ZnGaPS in Pmn21
functional: ML-HSE06
predicted E<sub>g</sub>: 2.71 eV

C<sub>3</sub>H<sub>6</sub>AuIN<sub>2</sub>S in P2<sub>1</sub>/c
functional: ML-r²SCAN+rVV10
G-modulus: 5.5 GPa

Al<sub>4</sub>BaO<sub>9</sub> in P2/c
functional: ML-r²SCAN+U
remark: without LO-TO splitting
highest Γ-point phonon frequency: 1096 cm^-1

BaF<sub>6</sub>HgMn in P-31c
functional: ML-r²SCAN+U and HSE06
clamped-ion dielectric permittivity ε(∞): 2.33

CdSb2O6 in C2/c, In on Cd's site, in the growth that favours it most
functional: ML-r²SCAN with HSE06 band edges
remark: further charges may be stable
defect formation energy with E<sub>F</sub> halfway between the VBM and CBM: -1.36 eV

Al<sub>3</sub>Lu on top of a-ZrO<sub>2</sub>, interfacial oxygen 4.5 nm⁻²
functional: ML-r2SCAN
remark: a learned potential made the glass; this method failed a lab check
eWF: 3.58 eV

Cu<sub>5</sub>Ga<sub>10</sub>Sc<sub>6</sub> in R3c
functional: ML-r2SCAN
E<sub>form</sub>: -0.50 eV/atom

Ag<sub>2</sub>AlSc<sub>6</sub> in Immm, (132) surface
functional: ML-r2SCAN
surface energy γ: 1.37 J/m2